Learned estimates of DFT results for known or invented materials

AlMg₇Li₇P₈ (space group F4̄3m, #216) by ML-r2SCAN+rVV10 => vibrational contribution to the free energy at 600 K -76 meV atom⁻¹
Bi₂Zr₆Ca₄Se₁₇ (space group Pma2, #28) by ML-r2SCAN+rVV10 => vibrational contribution to the free energy at 600 K -187 meV atom⁻¹